## MgS/In₀.₅₆₂₅Ga₀.₄₃₇₅As₀.₁₂₅P₀.₅₆₂₅Sb₀.₃₁₂₅ heterostructure on InP(001)
ML-HSE06 with spin–orbit coupling results
remark: this method failed a lab check
electron barrier from MgS into In₀.₅₆₂₅Ga₀.₄₃₇₅As₀.₁₂₅P₀.₅₆₂₅Sb₀.₃₁₂₅: -0.8 eV

## monoclinic Cu4 Na5 O10 Re1 (C2/m)
ML-r2SCAN+rVV10 results
B_0: 92 GPa